Formula	Symmetry	Method	Result
B10H12Cl2N4O2Ca	P-1	ML-r2SCAN + SOC	energy separation of the spin-split valence bands 0.00 meV
Sn2TaSe6	C2/m	ML-r2SCAN+rVV10	square root of the mean-square Fermi velocity 4.40 ×10⁵ m/s
LaRhRuO	P4/nmm	ML-r2SCAN	reflectivity at the dip wavelength 45.1 %
Sr2Mn3Pt	R-3m	ML-r2SCAN	real relative permittivity (n² − k²) at 633 nm -3.5